Predictions of a model fitted to DFT for real and hypothetical materials.

Crystal & Symmetry & Theory & Absorptive part ε$_{2}$ of the interband dielectric function averaged from 800 to 2500 nm \\
\hline
Ca$_{2}$SnBi$_{4}$ & I4/mmm, no. 139 & ML-r2SCAN+rVV10 & 38.4 \\
BaAu$_{3}$Si & R3m, no. 160 & ML-DFT-r2SCAN & 18.4 \\
InZrCu6 & I41/acd & ML-DFT-r2SCAN & 36.1 \\
LaCuSi$_{3}$ & Cmmm, no. 65 & ML-DFT-r2SCAN & 37.3 \\
Al$_{4}$Ga$_{5}$Cu$_{6}$Au$_{9}$ & P4/mmm, no. 123 & ML-DFT-r2SCAN & 53.8 \\
NbCo$_{2}$Bi$_{2}$Pt$_{2}$Pb$_{2}$ & Pm, no. 6 & ML-DFT-r2SCAN & 39.8 \\
VCo3Al2 & F-43m & ML-DFT-r2SCAN & 25.0 \\
Al3Sb8 & C2/m & ML-DFT-r2SCAN & 28.8 \\
Y$_{6}$ZnIn$_{5}$ & Cmmm, no. 65 & ML-DFT-r2SCAN & 25.6 \\
La$_{3}$Al$_{16}$Zn$_{3}$Co$_{8}$Pt$_{2}$ & Pmmn, no. 59 & ML-DFT-r2SCAN & 34.7 \\
Mg3Sc2TePtRh & P4/mmm & ML-DFT-r2SCAN & 25.5 \\
Eu$_{5}$Bi & R32, no. 155 & ML-DFT-r2SCAN & 21.9 \\